(103)-oriented LiCu<sub>4</sub>Al<sub>3</sub> surface (space group I4/mmm, #139); ML-DFT-r2SCAN; surface energy per unit area: 1.37 J m-2
hexagonal AuSn (10-11)/orthorhombic Ba<sub>3</sub>GeO (010) stack; ML-r2SCAN+rVV10 with HSE06 band edges (remark: this method failed a lab check); φ<sub>Bn</sub>: 0.62 eV
CaMg2SnCl8 (space group P2/m); ML-r2SCAN+rVV10; m<sub>h</sub>*: 1.42 mₑ
(10-10)-oriented La<sub>6</sub>RhTe<sub>2</sub> surface (space group P-62m, #189); ML-DFT (LDA); electron work function: 2.99 eV
NaCu<sub>2</sub>TaSe<sub>4</sub> (space group P-42m, #111); ML-r2SCAN+rVV10; electron effective mass: 1.22 mₑ
(121)-oriented Ag<sub>3</sub>Cu<sub>4</sub>Ga<sub>4</sub> surface (space group Immm, #71); ML-DFT-r2SCAN; electron work function: 4.53 eV
Ba2ZrO5 (space group Pnma), at 300 K; ML-DFT-r2SCAN; isotopically pure lattice thermal conductivity: 1.70 W/mK
monolayer ZrS2 on PdTe2; ML-r2SCAN+rVV10 with HSE06 band edges (remark: this method failed a lab check); φ<sub>Bn</sub>: 0.30 eV
LiAg<sub>3</sub>Sc<sub>4</sub>S<sub>8</sub> (space group R-3m, #166), neutral missing S atom, under sulfur-rich conditions; ML-DFT-r2SCAN; formation energy E<sub>f</sub>: 2.69 eV
Si<sub>2</sub>Cu<sub>2</sub>Zn (space group P4/mbm, #127); ML-DFT-r2SCAN; predicted electronic band gap: 0.00 eV
BiIn<sub>2</sub>AlS<sub>6</sub> (space group P2<sub>1</sub>/m, #11), missing Bi atom, growth conditions giving the lowest defect formation energy; ML-r2SCAN+rVV10 with HSE06 band edges (remark: further charges may be stable); formation energy (E<sub>F</sub> = E<sub>g</sub>/2): 1.51 eV
BaSr<sub>2</sub>MnO<sub>5</sub> (space group I4/mcm, #140); ML-r2SCAN+U; electron effective mass: 11.4 mₑ
cubic TiRu (110) on cubic Y<sub>2</sub>O<sub>3</sub> (110); ML-r2SCAN+rVV10 (remark: this method failed a lab check); work of separation (WoS): 1.70 J m-2
TaSe<sub>2</sub>–ML SnS<sub>2</sub> interface; ML-r2SCAN+rVV10; unrelaxed interfacial cleavage energy: 0.24 J m-2
crystalline MoTa electrode on amorphous Al<sub>2</sub>O<sub>3</sub>, with 2 interfacial O atoms per nm²; ML-DFT-r2SCAN (remark: a learned potential made the glass); work of separation with slabs frozen at the interface geometry: 2.28 J m-2
Ba4BiAsO (space group C2/c); ML-r2SCAN+rVV10 (remark: without LO-TO splitting); maximum zone-center phonon frequency (no LO-TO splitting): 310 cm^-1
Al<sub>3</sub>Ni (space group P4<sub>2</sub>/mnm, #136); ML-DFT-r2SCAN; ω<sub>p</sub>: 4.44 eV
hexagonal Co (10-10)/trigonal CaMg<sub>2</sub>Bi<sub>2</sub> (0001) stack; ML-r2SCAN+rVV10 with HSE06 band edges (remark: this method failed a lab check); φ<sub>Bn</sub>: 0.48 eV
SnCu<sub>2</sub>O<sub>5</sub> (space group Cc, #9); ML-r2SCAN+U+rVV10; predicted electronic band gap: 0.57 eV
a-La–Zr–Hf–Al–O (20.9 at.% La, 6.7 at.% Zr, 6.4 at.% Hf, 3.4 at.% Al and 62.6 at.% O); ML-r2SCAN+rVV10 (remark: a learned potential made the glass); Young's modulus: 99 GPa
a-Zr–Ti–Y–Hf–O (16.3 at.% Zr, 11.5 at.% Ti, 3.4 at.% Y, 2.7 at.% Hf and 66.1 at.% O); ML-r2SCAN+rVV10 (remark: a learned potential made the glass); ΔE<sub>form</sub>: -3.58 eV/atom
VRh electrode on amorphous SiO<sub>2</sub>; ML-DFT-r2SCAN (remark: a learned potential made the glass); work of separation with slabs frozen at the interface geometry: 1.30 J m-2
MoMn2PO9 (space group Cc); ML-DFT-r2SCAN; compression modulus: 53 GPa
chalcopyrite Ga<sub>0.5</sub>Al<sub>0.5</sub>N, H interstitial, growth conditions giving the lowest defect formation energy; ML-r2SCAN with HSE06 band edges (remark: further charges may be stable); formation energy (E<sub>F</sub> = E<sub>g</sub>/2): 2.00 eV